Surrogate-model predictions

Calculations on Pnna bismuth tantalate (010) with a P6̄m2 tungsten carbide (112̄0) overlayer with ML-estimated r²SCAN+rVV10 (remark: this method failed a lab check: work of separation) yield a work of separation of 2.34 J/m².

With ML-estimated r²SCAN+rVV10, we obtain for P6₃/mmc titanium silicon carbide (0001) with an Im3̄m lithium(111) overlayer a work of separation of 2.48 J/m².

Calculations on P4₂/mnm magnesium fluoride (100) with an Im3̄m sodium(110) overlayer with ML-estimated r²SCAN+rVV10 (remark: this method failed a lab check: work of separation) yield a work of separation of 0.43 J/m².

With ML-estimated r²SCAN+rVV10, we obtain for Fm-3m CoSi2(111) on P21/m PbTi3O7(001) (remark: this method failed a lab check: work of separation) a work of separation of 1.68 J/m².

Calculations on P4₁32 Nb₃Al₂C(100) with a Fm3̄m gold(100) overlayer with ML-estimated r²SCAN+rVV10 yield a work of separation of 3.35 J/m².

Calculations on the interface between molybdenum(110) and calcium zirconate (001) (orthorhombic perovskite type) with ML-estimated r²SCAN+rVV10 (remark: this method failed a lab check: a work of adhesion's change between two substrates) yield a work of separation of 2 J/m².

With ML-estimated r²SCAN+rVV10, we obtain for Pnnm iron diphosphide (001) with a Pm3̄m TiIr₃(111) overlayer (remark: this method failed a lab check: work of separation) a work of separation of 4.4 J/m².

Calculations on R3̄c lanthanum aluminate (101̄4) with a Fd3̄m HfMo₂(110) overlayer with ML-estimated r²SCAN+rVV10 (remark: this method failed a lab check: work of separation) yield a work of separation of 2.45 J/m².